According to ML-r2SCAN+rVV10, zinc-blende AlSb(110)/orthorhombic BaH2(100) has an interface dipole (ID) of 1.31 eV. At the ML-r2SCAN+rVV10 level, KIS4 (P4/nbm) shows an effective electron mass in the c direction of 0.72 m₀. At the ML-r²SCAN level, ScIr2As2 (I4/mmm) shows an ε2 at 0.75 eV excluding the intraband (Drude) term of 29.6. According to ML-r²SCAN, TiAlPd4 (Pmmm) has a maximum plasma frequency of 5.31 eV. At the ML-r2SCAN with HSE06's shift level, amorphous In49Sn36Ag15 oxide (remark: a learned potential made the glass; this method failed a lab check) shows a refractive index at a wavelength of 633 nm of 2.158. According to ML-r²SCAN, Zr2W3Al (P63/mmc) has a density of 11.7 g/cm3. At the ML-r²SCAN level, LuGe2P2 (Amm2) shows a dielectric loss factor ε″ at 633 nm wavelength of 13.8. According to ML-r²SCAN, NbRuB3 (Cmcm) has a lowest Drude plasma frequency of 3.36 eV. According to ML-r²SCAN, SrY3Mg2Sn2Au (I4/mmm) has a reflectance at the local minimum of the reflection spectrum of 42.7 %. According to ML-r²SCAN, K2Ba2(CO3)3 (R3) has a m*_DOS (electrons) of 0.75 m₀. According to ML-r2SCAN with spin–orbit coupling, C6H10Cu4I4N8O2 (P-1) has a conduction-band spin splitting of 0.0 meV. At the ML-r²SCAN level, Y3Ga5Al6 (Pmmn) (remark: probably metallic, and in good metals electrons carry most of the heat) shows a lower limit of lattice thermal conductivity of 0.89 W/(m·K). At the ML-r2SCAN+rVV10 level, TaNb3Fe2W2 (Pm) shows a volume magnetization μ0M of 0.001 T. According to ML-r²SCAN, CuRe4 (C2/m) has a single-crystal elastic constant C44 of 169.6 GPa. According to ML-r²SCAN, ZrScSb2 (P-6m2) has a lowest plasmon energy ħω_pl of 16.3 eV. According to ML-HSE, BaCaZnMoO6 (I4/m) has an electronic contribution to the polarizability of 16.1 Å³ per formula unit. According to ML-r²SCAN, Ca2PdO4 (Pbam) has a high-frequency edge of the phonon DOS of 623 cm^-1. According to ML-r²SCAN, Mg2Pd2Ga3In (Cm) has an ε2 at 2 eV excluding the intraband (Drude) term of 18.0. According to ML-r2SCAN+rVV10 and r2SCAN, Lu2Sn2Hg4SeS10 (I-42m) has an effective d33 along the optimum direction of 9.6 pC/N. At the ML-r2SCAN+rVV10 level, BaSc2S3 (P-3m1) shows an ε2 at 0.5 eV excluding the intraband (Drude) term of 25.7. According to ML-r2SCAN+rVV10 with HSE06 band edges, a hexagonal ZnO(11-20)/cubic Ge(111) stack, fit 2 has a conduction band discontinuity ΔEc (positive if higher in ZnO) of -0.51 eV. According to ML-r²SCAN, TiAlIr2 (P4/mmm) has a lowest Drude plasma frequency of 4.64 eV. At the ML-r2SCAN with HSE06 band edges level, a vanadium substitutional on Ca in Ca2CuZn2P3 (P63/mmc) (remark: further charges may be stable) shows a donor level (+/0) below Ec of 0.92 eV. At the ML-r²SCAN level, La3Nb2TaN6 (C2/m) shows a Debye characteristic temperature of 521 K.